Estimates for ideal, clean interfaces

compound & method & remark & work of separation [J/m²] \\
\hline
I-42d MgSiAs2(001) on P212121 As2O5(100) & ML-predicted r2SCAN+rVV10 & - & 2.59 \\
rhombohedral PrAlO3 (11-20) covered by cubic LuRh2 (100) & ML-predicted r2SCAN+rVV10 & this method failed a lab check: work of separation & 2.03 \\
Fm-3m Ni(100) on Pbcn CaB2O4(001) & ML-predicted r2SCAN+rVV10 & this method failed a lab check: work of separation & 0.87 \\
tetragonal CdGeAs2 (100) covered by tetragonal AgAlS2 (101) & ML-predicted r2SCAN+rVV10 & - & 0.81 \\
Au(001) on WSi2(101) (molybdenum disilicide structure) & ML-predicted r2SCAN+rVV10 & this method has passed no lab check, and failed one on pairs that react & 2.83 \\
Pnma MoGe2(001) on P63/mmc Sr(10-10) & ML-predicted r2SCAN+rVV10 & - & 2.3 \\
R-3m Ba2NF(0001) on Fm-3m Rb2O(111) & ML-predicted r2SCAN+rVV10 & - & 0.25 \\
orthorhombic MoO3 (100) covered by orthorhombic NdGaO3 (001) & ML-predicted r2SCAN+rVV10 & - & 0.83 \\
tetragonal AlInP2 (112) [zincblende (110)] covered by cubic ZnSe (110) & ML-predicted r2SCAN+rVV10 & - & 1.54 \\
R-3m LiRhO2(0001) on R-3m MgB9N(0001) & ML-predicted r2SCAN+rVV10 & - & 0.82 \\
hexagonal SrPd5 (0001) covered by hexagonal Ti2GaC (0001) & ML-predicted r2SCAN+rVV10 & - & 5.34 \\
Pnma TiB(001) on I-4 ZnIn2Te4(100) & ML-predicted r2SCAN+rVV10 & this method failed a lab check: work of separation & 1.76 \\